Machine-learning estimates, not calculations

| crystal | method | remark | interface separation energy [J m⁻²] |
|---|---|---|---|
| P4/mmm CoPt(001) on Pm-3m VIr3(100) | ML-r2SCAN+rVV10 | - | 6.94 |
| hexagonal LaGa₂(0001) covered by bcc K(111) | ML-r2SCAN+rVV10 | - | 1.33 |
| Fm-3m K2Te(111) on R-3 CaPtF6(01-12) | ML-r2SCAN+rVV10 | - | 0.74 |
| cubic TiN(100) covered by cubic LaRu₂(110) | ML-r2SCAN+rVV10 | - | 2.75 |
| body-centered tetragonal In(110) covered by tetragonal Nb₅Si₃(100) | ML-r2SCAN+rVV10 | - | 2.58 |
| β-PbF₂(111) covered by hexagonal Ta₃AlC₂(0001) | ML-r2SCAN+rVV10 | this method failed a lab check: work of separation | 1.63 |
| hexagonal Nb₂AlC(0001) covered by hexagonal Ru(101̄0) | ML-r2SCAN+rVV10 | - | 6.18 |
| tetragonal MgSiAs₂(100) covered by trigonal TiSe₂(0001) | ML-r2SCAN+rVV10 | this method failed a lab check: work of separation | 0.45 |
| pyrite-type RuTe₂(100) covered by cubic YMg(111) | ML-r2SCAN+rVV10 | this method failed a lab check: work of separation | 2.59 |
| C15 ZrW₂(111) covered by bcc W(110) | ML-r2SCAN+rVV10 | - | 6.36 |
| chalcopyrite AgGaTe₂(103) covered by hexagonal Zr(0001) | ML-r2SCAN+rVV10 | this method failed a lab check: work of separation | 2.34 |
| cubic Na₂S(111) covered by tetragonal TeO₂(100) | ML-r2SCAN+rVV10 | - | 0.92 |
| P-6m2 WC(10-10) on P-4m2 AlInP2(001) [zincblende (100)] | ML-r2SCAN+rVV10 | this method failed a lab check: work of separation | 1.29 |
| orthorhombic SnS(100) covered by tetragonal CoGa₃(111) | ML-r2SCAN+rVV10 | this method failed a lab check: work of separation | 0.79 |
| Fm-3m Au(111) on Pm-3m RuAl(110) | ML-r2SCAN+rVV10 | - | 3.08 |
| rhombohedral KDyS₂(101̄4) covered by tetragonal Mo₂B(211) | ML-r2SCAN+rVV10 | this method failed a lab check: work of separation | 1.44 |